Learned estimates of DFT results for known or invented materials (not calculations)

When Ga₃₂Sb₁₇Si₅Te₄₆ glass is calculated with ML-r2SCAN+D3 (remark: a learned potential made the glass), the predicted Eg (without band tails) is 1.30 eV.